# Neural-network predictions

CsK2Y2Sc4Se12 [P-31m] | ML-r²SCAN+rVV10 | bulk resistivity times mean free path along the axis where the product is largest 189 ×10⁻¹⁶ Ω m²
YMgCu10 [Pmmm] | ML-r²SCAN | bulk resistivity times mean free path along the axis where the product is largest 15.4 ×10⁻¹⁶ Ω m²
BaAl3 [Pmmn] | ML-r²SCAN | bulk resistivity times mean free path along the axis where the product is largest 82 ×10⁻¹⁶ Ω m²
Sr₆AsP₂S [P4/mmm] | ML-r²SCAN+rVV10 | bulk resistivity times mean free path along the axis where the product is largest 83 ×10⁻¹⁶ Ω m²
BaSr4Si4Ir [P-3m1] | ML-r²SCAN | bulk resistivity times mean free path along the axis where the product is largest 135 ×10⁻¹⁶ Ω m²
CaCuAl₃ [I4̄m2] | ML-r²SCAN | bulk resistivity times mean free path along the axis where the product is largest 13.8 ×10⁻¹⁶ Ω m²
YWN₂ [Pnma] | ML-r²SCAN | bulk resistivity times mean free path along the axis where the product is largest 148 ×10⁻¹⁶ Ω m²
Pd₄Ag₇ [Cm] | ML-r²SCAN | bulk resistivity times mean free path along the axis where the product is largest 15.4 ×10⁻¹⁶ Ω m²
Sr2Mn4Sn8GeRh8 [I4/m] | ML-r²SCAN | bulk resistivity times mean free path along the axis where the product is largest 49.4 ×10⁻¹⁶ Ω m²
Cu₅ZnSi [P4/mmm] | ML-r²SCAN | bulk resistivity times mean free path along the axis where the product is largest 9.0 ×10⁻¹⁶ Ω m²
Ge₂PtAu [Amm2] | ML-r²SCAN | bulk resistivity times mean free path along the axis where the product is largest 17.2 ×10⁻¹⁶ Ω m²
LaCaSn₂ [Amm2] | ML-r²SCAN | bulk resistivity times mean free path along the axis where the product is largest 59 ×10⁻¹⁶ Ω m²
LaNPt [Cmmm] | ML-r²SCAN | bulk resistivity times mean free path along the axis where the product is largest 130 ×10⁻¹⁶ Ω m²
La₂Cd₂Te [P6̄m2] | ML-r²SCAN | bulk resistivity times mean free path along the axis where the product is largest 56 ×10⁻¹⁶ Ω m²
Sc₃NbIn₈ [R3m] | ML-r²SCAN | bulk resistivity times mean free path along the axis where the product is largest 36.8 ×10⁻¹⁶ Ω m²
ScZr₃Pd₁₂ [P4/mmm] | ML-r²SCAN | bulk resistivity times mean free path along the axis where the product is largest 47.2 ×10⁻¹⁶ Ω m²